Estimated by a model fitted to DFT

Formula; Theory; Remark; Interface separation energy [J/m2]
MgPd (100)/Ti3InN (100) interface; surrogate r²SCAN+rVV10; -; 3.14
Mo2B (211)/GaTe (20-1) interface; surrogate r²SCAN+rVV10; this method failed a lab check: work of separation; 1.17